a-Y-Ti-O (cation ratio Y:Ti = 88:12)
functional: ML-r2SCAN+rVV10
remark: a learned potential made the glass
density: 5.01 g/cm³

a-IZO (Zn:In = 76:24)
functional: ML-r2SCAN+rVV10
remark: a learned potential made the glass
density: 5.96 g/cm³

amorphous lead gallium oxide (Pb₀.₅Ga₀.₅O₁.₂₅)
functional: ML-r2SCAN+rVV10
remark: a learned potential made the glass
density: 6.97 g/cm³

a-S-Si-Ge (33 at.% Si and 29 at.% Ge, balance S)
functional: ML-r2SCAN+rVV10
remark: a learned potential made the glass
density: 3.00 g/cm³

a-AlBaON (42.8 at.% Al, 5.3 at.% Ba, 16.6 at.% O and 35.3 at.% N)
functional: ML-r2SCAN+rVV10
remark: a learned potential made the glass
density: 3.51 g/cm³

a-Te-Ge-Se (25 at.% Ge and 9 at.% Se, balance Te)
functional: ML-r2SCAN+rVV10
remark: a learned potential made the glass
density: 5.28 g/cm³

a-Sn-B-Ta-O (cation ratio Sn:B:Ta = 83:15:2)
functional: ML-r2SCAN+rVV10
remark: a learned potential made the glass
density: 6.16 g/cm³

a-GeSi₆S₃
functional: ML-r2SCAN+rVV10
remark: a learned potential made the glass
density: 2.78 g/cm³

amorphous Sn69Zn23Ga8 oxide
functional: ML-r2SCAN+rVV10
remark: a learned potential made the glass
density: 6.35 g/cm³

amorphous magnesium scandium tantalum oxide (Mg₀.₅₈Sc₀.₂₅Ta₀.₁₇O₁.₃₈)
functional: ML-r2SCAN+rVV10
remark: a learned potential made the glass
density: 4.66 g/cm³

a-Si-B-Ir (39 at.% B and 7 at.% Ir, balance Si)
functional: ML-DFT-r2SCAN
remark: a learned potential made the glass
density: 5.04 g/cm³

amorphous Co59B33Zr8
functional: ML-DFT-r2SCAN
remark: a learned potential made the glass
density: 7.76 g/cm³

amorphous Ga28Ca37Se35
functional: ML-r2SCAN+rVV10
remark: a learned potential made the glass
density: 3.85 g/cm³

amorphous Mo43Ge31Zr26 oxide
functional: ML-r2SCAN+rVV10
remark: a learned potential made the glass
density: 4.60 g/cm³

a-Se-As-S (28 at.% As and 7 at.% S, balance Se)
functional: ML-r2SCAN+rVV10
remark: a learned potential made the glass
density: 4.22 g/cm³

64.2SiO2–23.5La2O3–12.3ZnO glass (mol%)
functional: ML-r2SCAN+rVV10
remark: a learned potential made the glass
density: 4.40 g/cm³

amorphous tantalum titanium zirconium oxide (Ta₀.₄₇Ti₀.₄₃Zr₀.₁O₂.₂₃₅)
functional: ML-r2SCAN+rVV10
remark: a learned potential made the glass
density: 6.11 g/cm³

Co-Ti-B-Pb metallic glass (19 at.% Ti, 14 at.% B and 4 at.% Pb, balance Co)
functional: ML-DFT-r2SCAN
remark: a learned potential made the glass
density: 7.89 g/cm³

amorphous Pb59Te41 oxide
functional: ML-r2SCAN+rVV10
remark: a learned potential made the glass
density: 7.16 g/cm³

a-NaLaYON (47.3 at.% Na, 9.2 at.% La, 4.9 at.% Y, 26.3 at.% O and 12.4 at.% N)
functional: ML-r2SCAN+rVV10
remark: a learned potential made the glass
density: 3.66 g/cm³

amorphous tellurium tantalum titanium oxide (Te₀.₆₅Ta₀.₂₅Ti₀.₁O₂.₁₂₅)
functional: ML-r2SCAN+rVV10
remark: a learned potential made the glass
density: 5.94 g/cm³

a-Y-Se-Ge (34 at.% Se and 16 at.% Ge, balance Y)
functional: ML-r2SCAN+rVV10
remark: a learned potential made the glass
density: 5.15 g/cm³

amorphous Ta79Ti11Si10 oxynitride with 25% N
functional: ML-r2SCAN+rVV10
remark: a learned potential made the glass
density: 7.42 g/cm³

a-(Hf₀.₆₃Ti₀.₃₄Si₀.₀₃)O₂
functional: ML-r2SCAN+rVV10
remark: a learned potential made the glass
density: 7.51 g/cm³

amorphous Co57B14W16Ge13
functional: ML-DFT-r2SCAN
remark: a learned potential made the glass
density: 10.89 g/cm³

a-Zr-Ba-Nb-O (cation ratio Zr:Ba:Nb = 77:14:9)
functional: ML-r2SCAN+rVV10
remark: a learned potential made the glass
density: 5.36 g/cm³

a-SiHfZrON (13.6 at.% Si, 11.9 at.% Hf, 8.5 at.% Zr, 61.3 at.% O and 4.6 at.% N)
functional: ML-r2SCAN+rVV10
remark: a learned potential made the glass
density: 5.58 g/cm³

Zr-P-Co metallic glass (14 at.% P and 7 at.% Co, balance Zr)
functional: ML-DFT-r2SCAN
remark: a learned potential made the glass
density: 6.47 g/cm³

a-Ge-Te-Si-As (29 at.% Te, 18 at.% Si and 12 at.% As, balance Ge)
functional: ML-r2SCAN+rVV10
remark: a learned potential made the glass
density: 4.89 g/cm³

Cu-Si-Mg metallic glass (24 at.% Si and 4 at.% Mg, balance Cu)
functional: ML-DFT-r2SCAN
remark: a learned potential made the glass
density: 7.13 g/cm³

amorphous Ti89Hf11 oxide
functional: ML-r2SCAN+rVV10
remark: a learned potential made the glass
density: 4.62 g/cm³

amorphous tin hafnium tungsten gallium oxide (Sn₀.₃₃Hf₀.₃₂W₀.₁₉Ga₀.₁₆O₂.₁₁)
functional: ML-r2SCAN+rVV10
remark: a learned potential made the glass
density: 7.13 g/cm³